Formula & Symmetry & System & Theory & Remark & Result \\
\hline
MgHg$_{3}$Se$_{4}$ & P3$_{2}$21 & - & ML-r²SCAN & - & estimated E$_{g}$ 1.3 eV \\
TlAgBi$_{2}$SnS$_{5}$ & R3m & - & ML-r²SCAN+rVV10 & - & average electron effective mass 0.27 m_0 \\
Ga$_{3}$Sn$_{5}$F$_{19}$ & I4cm & - & ML-r²SCAN & - & average electron effective mass 1.5 m_0 \\
Fm-3m NaH(100) on F-43m InP(110), fit 2 & - & - & ML-r²SCAN+rVV10 with HSE06 band edges & - & valence band lineup (film measured from the substrate) -1.7 eV \\
La$_{2}$Zn$_{3}$AgAs$_{2}$F$_{10}$ & P2$_{1}$/c & - & ML-r²SCAN & without LO-TO splitting & highest optical phonon frequency at Γ 476 1/cm \\
BAs(110) with a TiRh$_{3}$ overlayer & - & - & ML-r²SCAN & - & areal energy density of the interface 0.8 J m-2 \\
CsTlSe$_{2}$ & I4/mcm & $\mathrm{Si_{Cs}}$ & ML-r²SCAN with HSE06 band edges & further charges may be stable & (−1/0) thermodynamic transition level above the valence band edge 1.5 eV \\
non-crystalline Fe$_{0.73}$Co$_{0.18}$Hf$_{0.06}$P$_{0.03}$ & - & - & ML-r²SCAN & a learned potential made the glass & mass density ρ$_{m}$ 8.5 g/cm^3 \\
CuZn$_{2}$InSe$_{4}$ & I$\bar{4}$ & - & ML-HSEsol & - & estimated E$_{g}$ 1.4 eV \\
Zr$_{0.55}$Zn$_{0.35}$Ca$_{0.1}$O$_{1.55}$ glass & - & - & ML-r²SCAN+rVV10 & a learned potential made the glass & mass density ρ$_{m}$ 5.3 g/cm^3 \\
BiIn$_{3}$S$_{4}$ & Cc & $\mathrm{Ag_{i}}$ & an ML model of the study of a defect (r²SCAN+rVV10, against HSE06's band edges) & further charges may be stable & E$_{form}$ (mid-gap Fermi level, growth conditions favoring the defect) 0.2 eV \\
Al$_{2}$Te$_{2}$Se & Cmc2$_{1}$ & - & ML-r²SCAN & - & effective hole mass 0.9 m_0 \\
SnLu on amorphous ZrO2 & - & - & ML-r²SCAN & a learned potential made the glass; this method failed a lab check & effective workfunction Φ$_{eff}$ 3.6 eV \\
Ti2HfO6 & Pmn21 & - & ML-r²SCAN, quasi-harmonic to first order & - & average linear CTE at 300 K (r2SCAN) 7 10⁻⁶/K \\
interface of GaSb with InP$_{0.4375}$Sb$_{0.5625}$ (substrate: GaSb(110)) & - & - & ML-HSE06 + SOC & this method failed a lab check & conduction band lineup (second layer measured from the first layer) -0.4 eV \\
Ti2ZrN2 & Immm & (103) surface & ML-r²SCAN & - & work function Φ 3.1 eV \\
crystalline Ti on amorphous ZrO2 with 2 O/nm² between them & - & - & ML-r²SCAN & a learned potential made the glass & rigid work of separation 5.0 J m-2 \\
amorphous Mg41Si41Al18 oxide & - & - & ML-r²SCAN with HSE06's shift & a learned potential made the glass; this method failed a lab check & estimated Tauc optical gap 5.8 eV \\
Pb₂CoTaO₆ & Fm-3m & - & ML-r²SCAN & - & estimated E$_{g}$ 1.5 eV \\
Y$_{2}$Al$_{3}$In$_{3}$As$_{8}$ & I$\bar{4}$2d & - & ML-GW (G0W0@HSE06) & - & estimated E$_{g}$ 1.6 eV \\
C10H18O2 & C2 & - & ML-HSE06 & - & electronic part of the relative permittivity (ε$_{el}$) 2.4 \\
Mg$_{2}$VN$_{3}$ & Cm & - & ML-r²SCAN & - & electronic part of the relative permittivity (ε$_{el}$) 6.4 \\
In$_{0.1}$As$_{0.17}$Te$_{0.73}$ glass & - & - & ML-r²SCAN with HSE06's shift & a learned potential made the glass; this method failed a lab check & estimated Tauc optical gap 0.7 eV \\
InFeF$_{6}$ & P$\bar{1}$ & - & ML-r²SCAN+U & without LO-TO splitting & highest optical phonon frequency at Γ 608 1/cm \\